Output of a DFT surrogate for real and hypothetical materials:

Y19Cr4Fe11Sn6 (P31m) by ML-r2SCAN -> formation energy -0.20 eV/atom
cubic CrLa<sub>2</sub>NiRu<sub>2</sub>Zn<sub>9</sub> (No. 217) by ML-r2SCAN -> formation energy -0.24 eV/atom
tetragonal Cu<sub>6</sub>In<sub>2</sub>Sr (No. 123) by ML-r2SCAN -> formation energy -0.09 eV/atom
tetragonal AgLuS<sub>2</sub> (No. 141) by ML-r²SCAN+rVV10 -> formation energy -1.49 eV/atom
orthorhombic CuPtSi<sub>5</sub>Sr (No. 44) by ML-r2SCAN -> formation energy -0.37 eV/atom
tetragonal GaNb<sub>19</sub>Si<sub>11</sub>Y<sub>2</sub> (No. 97) by ML-r2SCAN -> formation energy -0.67 eV/atom
triclinic C<sub>11</sub>H<sub>20</sub>AuClN<sub>4</sub>O (No. 2) by ML-r²SCAN+rVV10 -> formation energy -0.17 eV/atom
triclinic Fe<sub>2</sub>O<sub>6</sub>V (No. 2) by ML-r²SCAN+U -> formation energy -1.75 eV/atom
orthorhombic Bi<sub>8</sub>N<sub>12</sub>Sc<sub>25</sub>Ti<sub>2</sub>Zr<sub>3</sub> (No. 35) by ML-r²SCAN+rVV10 -> formation energy -1.36 eV/atom
Ca7Mg4PbO12 (P3m1) by ML-PBE0 -> formation energy -2.70 eV/atom
tetragonal Al<sub>2</sub>P<sub>4</sub>SnZn (No. 121) by ML-r²SCAN+rVV10 -> formation energy -0.49 eV/atom
orthorhombic GeMg<sub>5</sub>Rh<sub>6</sub> (No. 71) by ML-r2SCAN -> formation energy -0.58 eV/atom